| Crystal | Space group | Theory | Result |
|---|---|---|---|
| Zn3P2 (trizinc diphosphide) | P-3m1 | ML-hybrid DFT (HSE06) | density 4.66 g/cm³ |
| Co4CrO12SbSc2 | R3 | ML-r2SCAN+U | highest phonon frequency 713 cm-1 |